Machine-learning estimates, not calculations

compound  symmetry  case  functional  remark  result
monoclinic ZrO2  -  lithium interstitial adjacent to a copper interstitial  ML-HSE06  -  pairing energy (Fermi level at the conduction band minimum, > 0 is attractive) 0.37 eV
o-HfO2  #29  phosphorus-for-hafnium substitution adjacent to a lutetium-for-hafnium substitution  ML-estimated HSE06  -  pairing energy (Fermi level in the middle of the gap, > 0 is attractive) 0.43 eV
alpha-Al2O3  #167  lutetium-for-aluminum substitution adjacent to an iron-for-aluminum substitution  surrogate HSE06  shallow levels aren't counted  (2+/+) double donor level above the valence band 0.49 eV
zinc-blende GaAs  F-43m  B on Ga's site next to P on Ga's site  surrogate HSE06  -  pairing energy ((B_Ga–P_Ga)^{2+} from B_Ga^{0} + P_Ga^{2+}, > 0 is attractive) -0.04 eV